Predictions of a model fitted to DFT

ML-r2SCAN run on tetragonal Ta3Al12Pt5Rh10 (P4/mmm, No. 123) finished: stiffness coefficient c13 = 173 GPa
ML-r2SCAN run on triclinic Sr2Mg2GeSi (P1, No. 1) finished: hole density-of-states effective mass = 1.01 m0
ML-r2SCAN shifted to the HSE06 gap run on tetragonal AlInTeAu2S3 (I-42m, No. 121) finished: energy at which direct absorption first reaches 1 per micrometre = 1.23 eV
ML-r2SCAN+U shifted to the HSE06 gap run on NiSc2GeO6 (R3) finished: direct-transition absorption coefficient α(589 nm) = 0.0 per μm
ML-r2SCAN shifted to the HSE06 gap + spin-orbit coupling run on monoclinic Ba8CdAgP9 (P21, No. 4) finished: refractive-index anisotropy at 589 nm = 0.50
ML-r2SCAN run on tetragonal Rh5ZnAu4 (P4/mmm, No. 123) finished: DOS(EF) = 0.95 per eV per atom
ML-r2SCAN+rVV10 run on P6H4BF3N2Se (P-1) finished: lower limit of lattice thermal conductivity = 0.630 W/mK
ML-r2SCAN run on Hf4N2PtS (P-6m2) finished: cohesive energy Ec including the spin-orbit interaction = 6.82 eV atom⁻¹